Estimates for ideal, clean interfaces

Crystal	Functional	Remark	W_sep [J/m2]
Hf(101̄0)/Ba₄Ta₂O₉(0001) stack	ML-predicted r²SCAN+rVV10	this method failed a lab check: work of separation	1.16
Pt₅Se₄(001)/RbCaF₃(110) stack	ML-predicted r²SCAN+rVV10	this method failed a lab check: work of separation	0.62
AlB₂(101̄1)/NaRhO₂(0001) stack	ML-predicted r²SCAN+rVV10	this method failed a lab check: work of separation	0.8
P213 CoSi(110) on Fm-3m NdTe(100)	ML-predicted r²SCAN+rVV10	-	1.72
Ni(100)/PtSb(101̄1) stack	ML-predicted r²SCAN+rVV10	-	3.07
SiTe₂(0001)/SrO(100) stack	ML-predicted r²SCAN+rVV10	this method failed a lab check: work of separation	0.43
PtAl(111)/TaS₂(0001) stack	ML-predicted r²SCAN+rVV10	-	1.41
KErTe₂(101̄4)/CaP(101̄0) stack	ML-predicted r²SCAN+rVV10	-	0.93
P4/mmm TiAlN2(001) [rock salt (100)] on I4/mcm Hf2Ge(211)	ML-predicted r²SCAN+rVV10	-	2.59
Cu(001)/TaN-terminated ε-TaN-structured TaN(0001) interface	ML-predicted r²SCAN+rVV10	this method has passed no lab check, and failed one on pairs that react	2.31
Ti₅Si₄(001)/ScSb(100) stack	ML-predicted r²SCAN+rVV10	-	1.87
hexagonal Co(101̄0)/Al(111) stack	ML-predicted r²SCAN+rVV10	-	3.81
Ir(110)/NdAlO₃(101̄4) stack	ML-predicted r²SCAN+rVV10	this method failed a lab check: work of separation	2.11
monoclinic MoO₂(101̄)/Sr₂Ru₃O₁₀(100) stack	ML-predicted r²SCAN+rVV10	-	0.56
Na(110)/RhSi(110) interface	ML-predicted r²SCAN+rVV10	this method has passed no lab check, and failed one on pairs that react	1.59
Co₂MnSi(111)/NdMg₂(111) stack	ML-predicted r²SCAN+rVV10	-	3.2
CrO₂(100)/CrN(100) stack	ML-predicted r²SCAN+rVV10	this method failed a lab check: work of separation	1.83
Fm-3m La(111) on P63mc AlN(0001)B	ML-predicted r²SCAN+rVV10	this method failed a lab check: work of separation	2.55
P6/mmm HfB2(10-11) on Fm-3m Ag(110)	ML-predicted r²SCAN+rVV10	-	2.29
NbB₂(0001)/Hf₅Al₃N(101̄0) stack	ML-predicted r²SCAN+rVV10	-	4.44
Zr₅Al₃C(101̄0)/Ru₅Si₃(110) stack	ML-predicted r²SCAN+rVV10	-	4.05
Ca(001)/β-silicon nitride-structured Si₃N₄(0001) interface	ML-predicted r²SCAN+rVV10	this method failed its lab check	2.24
TiSi₂(111) [Fddd]/TiSi(210) stack	ML-predicted r²SCAN+rVV10	-	2.71
NiAl(110)/rutile-structured SiO₂(110) interface	ML-predicted r²SCAN+rVV10	this method failed a lab check: a work of adhesion's change between two substrates	0.78
Ba₂SnO₄(001)/Mg₃Nb₆O₁₁(101̄0) stack	ML-predicted r²SCAN+rVV10	-	1.16
LaRh₂(111)/MoP(0001) stack	ML-predicted r²SCAN+rVV10	-	3.57
Pt(111)/BiO₂(111̄) stack	ML-predicted r²SCAN+rVV10	this method failed a lab check: work of separation	1.45
hexagonal La(0001)/AuSn(0001) stack	ML-predicted r²SCAN+rVV10	-	3.2
P63/mmc Zn(0001) on R-3m RbSmO2(10-11)	ML-predicted r²SCAN+rVV10	this method failed a lab check: work of separation	0.53
P6/mmm FeSn(10-10) on P3121 Se(10-10)	ML-predicted r²SCAN+rVV10	this method failed a lab check: work of separation	1.82
Fm-3m Ag(110) on I4/mmm Sr2TiO4(110)	ML-predicted r²SCAN+rVV10	this method failed a lab check: work of separation	0.71
CoAl(110) on Mo-ended SrMoO3(001) (cubic perovskite structure)	ML-predicted r²SCAN+rVV10	this method has passed no lab check, and failed one on pairs that react	2.22